Machine-learning estimates, not calculations

formula & theory & work of interfacial separation [J/m2] \\
\hline
I4/mcm Mo5Si3(100) on Pm-3m BaMoO3(110) & ML-estimated r2SCAN+rVV10 & 2.13 \\